Approximate values from a learned model for possibly hypothetical materials

## SrCo(PO₄)₂ [C2/m, monoclinic], (Sr_Co + Co_Sr) defect complex, charge: 0
ML-r2SCAN+U results
energy to exchange two nearby atoms: 5.06 eV

## cubic SrS(100)/tetragonal Ba₃SiO₅(001) stack
ML-r2SCAN+rVV10 with HSE06 band edges results
valence offset (film less substrate): -0.59 eV

## potassium silicofluoride [P3̄m1, trigonal], sulfur substitutional on fluorine (S_F)
ML-HSE06 results
remark: further charges may be stable
transition level above valence band (+1/0): 3.58 eV

## La₆Pt₂In [C2/m, monoclinic]
ML-r2SCAN results
predicted band gap: 0.00 eV

## Fm-3m Au(110) on F-43m InSb(110)
ML-r2SCAN+rVV10 with HSE06 band edges results
remark: this method failed a lab check
electron barrier: -0.15 eV

## amorphous Pb54Zr46 oxide
ML-r2SCAN+rVV10 results
remark: a learned potential made the glass
density: 6.93 g/cm³

## SnOIH [Pnma, orthorhombic]
ML-r2SCAN+rVV10 results
mean lattice thermal conductivity with one isotope of each element at 300 K by the Boltzmann equation in r2SCAN: 1.19 W/(m K)

## 1L-phosphorene on a graphite electrode
ML-r2SCAN+rVV10 results
unrelaxed work of separation: 0.34 J/m²

## RbBa₂CrBr₈ [Pc, monoclinic]
ML-r2SCAN+U+rVV10 results
remark: without LO-TO splitting
top optical phonon: 255 cm-1

## BaLaCuSe3 [Cmcm], La on Cu's site
ML-r2SCAN+rVV10 with HSE06 band edges results
remark: further charges may be stable
transition level above valence band (+1/0): 1.86 eV

## (010) Cs₃AgCu₂Te₂Se surface [Cmcm, orthorhombic]
ML-r2SCAN results
ionization energy: 3.33 eV

## β-Al₀.₇₅In₀.₂₅GaO₃/β-(Al₀.₇₅Ga₀.₂₅)₂O₃ grown on β-Ga₂O₃(001)
an ML model of a dielectric-dependent hybrid + SOC results
remark: this method failed a lab check
electron barrier from the first layer into the second: 0.82 eV

## Sc₃Ni₄Ge₄ [Immm, orthorhombic]
ML-r2SCAN results
phonon-limited resistivity at 300 K: 36.5 μΩ cm

## In₀.₀₆₂₅Ga₀.₉₃₇₅P₀.₉₃₇₅Sb₀.₀₆₂₅/AlGaP (Al content 56.25%) grown on Zn₀.₅₆₂₅Cd₀.₄₃₇₅S(001)
ML-HSE06 + SOC results
remark: this method failed a lab check
electron barrier from the first layer into the second: -0.30 eV

## ThCu4Ir [F-43m]
ML-LDA results
energy of formation: -0.26 eV/atom

## Sr2Al2O5 [Fmmm]
ML-r2SCAN results
shear modulus: 66 GPa

## Sr₂AlN₃ [Cmce, orthorhombic], at 300 K
ML-r2SCAN results
isotopically pure lattice thermal conductivity: 4.7 W/(m K)

## amorphous hafnium barium oxynitride (Hf₀.₈₄Ba₀.₁₆O₀.₇₅₄N₀.₇₂₄)
ML-r2SCAN results
remark: a learned potential made the glass
static dielectric constant: 21.4

## potassium amide [P2₁/m, monoclinic]
ML-SCAN results
predicted band gap: 2.69 eV

## amorphous W₀.₆₉Y₀.₁₉Si₀.₁₂
ML-r2SCAN results
remark: a learned potential made the glass
formation energy: 0.27 eV/atom

## V3W [Fm-3m], (211) surface
ML-r2SCAN+rVV10 results
work function: 4.17 eV

## 1L-BiOBr on a Zr(101̄0) electrode
ML-r2SCAN+rVV10 with HSE06 band edges results
remark: this method failed a lab check
electron barrier: -0.68 eV

## (010) NiVS₂ surface [Pmna, orthorhombic]
ML-r2SCAN+rVV10 results
work function: 5.45 eV

## Tl₄W₃S₃O₁₄ [P1̄, triclinic], at 300 K
ML-r2SCAN results
isotopically pure lattice thermal conductivity: 0.47 W/(m K)